formula, symmetry, case, functional, energy to exchange two nearby atoms [eV]
CsNdTeSe, "R3m, rhombohedral", "Cs–Te exchange defect, charge: 0", ML-r2SCAN+rVV10, 4.64
Ir11Ga5, "Pm-3m, cubic", "Ir–Ga exchange defect, charge: 0", ML-r2SCAN, 0.71
Cl6MnO4(SO4), "I41/amd, tetragonal", "Cl–Mn exchange defect, charge: 0", ML-r2SCAN, 1.92
chalcopyrite GaSb0.5As0.5, -, "As–Sb exchange defect, charge: 0", ML-r2SCAN+rVV10, 0.03
Y3Te2Se, P-3m1, "Y and Te on each other's sites, charge: 0", ML-r2SCAN+rVV10, 5.33
Sr3Cu6Ge2Pb15S25, "Cc, monoclinic", "Pb–Cu exchange defect, charge: 0", ML-r2SCAN+rVV10, 1.14
C5H8N4OS, "P21/c, monoclinic", "C–S exchange defect, charge: 0", ML-r2SCAN, 2.60
Fe2V2O7, C2/c, "Fe and V on each other's sites, charge: 0", ML-r2SCAN+U, 1.58